Wherever a method is named below, the value is a machine-learned estimate of what it would give, not a calculation or measurement. Some random noise has been added.

[estimated HSE06] The E_b for neutral pair from neutral constituents (energy cost of separating the pair) for the V_{O}–Au_{Zr} pair in ZrSiO4 (I41/amd, #141) is 6.2 eV.
Property: E_b (neutral pair from neutral constituents, positive if bound); system: Bi on S's site next to P on S's site in 2H-WS2 (P63/mmc); estimated HSE06 value: 0.4 eV.
Q: What is the estimated HSE06 binding energy (positive if they attract) (between neutral defects) for the Ta_i-Co_Ge associate in zinc-blende SiGe (#216, alloy in an ordered configuration)? A: about 2.1 eV.
Estimated HSE06 | P on O's site next to interstitial Al in Si2N2O (Cmc21) | binding energy Eb (neutral defects, > 0 is attractive) | 4.8 eV
The estimated r2SCAN+rVV10 prediction for the relaxed work of adhesion of the TiN(001)/caesium chloride-type RuSi(110) boundary decorated with P at an areal density of 10.2 nm^-2 (remark: this method has passed no lab check, and failed one on pairs that react) is 1.5 J m⁻².
With exchange and correlation described by estimated r2SCAN+rVV10, the relaxed separation work (lower of the values for leaving the impurity on the film or on the substrate) for a film of Ru(0001) on C-terminated tungsten carbide-type WC(0001) with an amount of H equivalent to 0.38 ML at the interface (remark: this method has passed no lab check, and failed one on pairs that react) is 3.5 J m⁻².
Evaluating the energy of segregation (dopant at the optimal interface site minus dopant in the semiconductor) for an interface between Ti and Si(001) containing one W atom in an interstitial position (remark: an idealized interface) with estimated r2SCAN gives -3.51 eV.
In the case of a lanthanum-on-indium substitution adjacent to a vanadium interstitial defect in ZnGaInO₄ (P2/m, monoclinic, modeled as an ordered alloy), the pair binding energy (positive if bound) for neutral pair from neutral constituents from estimated HSE06 is 1.1 eV.
What does estimated r2SCAN give for the segregation energy (minimum dopant energy over interface sites minus its energy within the semiconductor) of the Zn_Si substitutional defect at the interface of ZrGa on Si(110) (remark: an idealized interface)? -2.2 eV.
At the estimated r2SCAN+rVV10 level, the relaxed separation work (lower of the values for leaving the impurity on the film or on the substrate) for an overlayer of AgMg(110) on orthorhombic perovskite-type LaScO3(100) with Cl at a coverage of 0.58 ML at the buried interface (remark: this method failed a lab check: a work of adhesion's change between two substrates) is about 0.7 J m⁻².
According to estimated r2SCAN, the relaxed film-substrate work of separation for a film of Pt(111) on orthorhombic perovskite-type LaInO3(001) with Si at 0.71 monolayer coverage at the interface (remark: not checked against measurements) equals 1.7 J m⁻².
The E_bind for neutral pair from neutral constituents (energy cost of separating the pair) that estimated HSE06 assigns to a nearest-neighbor Cl_i–Hf_i pair in rutile (titanium dioxide) is about 3.14 eV.
